Machine-learning estimates, not calculations

film of Cu3Al(001) on zinc fluoride (110) by ML-predicted r2SCAN+rVV10 (remark: this method failed a lab check: work of separation) => work of separation 0.75 J m⁻²
Fm-3m Cs2GeF6(111) on P-3m1 ZrS2(0001) by ML-predicted r2SCAN+rVV10 => work of separation 0.18 J m⁻²
film of Ta4AlC3(0001) on LaCuO3(11-20) by ML-predicted r2SCAN+rVV10 => work of separation 5.35 J m⁻²
film of palladium ditelluride (0001) on Pt3Te4(0001) by ML-predicted r2SCAN+rVV10 => work of separation 0.67 J m⁻²
film of nickel monosilicide (001) on YZn(111) by ML-predicted r2SCAN+rVV10 => work of separation 2.82 J m⁻²
Pm-3n Nb3Au(111) on P63/mmc Li3As(0001) by ML-predicted r2SCAN+rVV10 (remark: this method failed a lab check: work of separation) => work of separation 2.04 J m⁻²
film of yttrium dodecaboride (111) on nickel monoaluminide (111) by ML-predicted r2SCAN+rVV10 => work of separation 4.16 J m⁻²
film of Zr5Si3(10-10) on hafnium tritelluride (001) by ML-predicted r2SCAN+rVV10 => work of separation 1.99 J m⁻²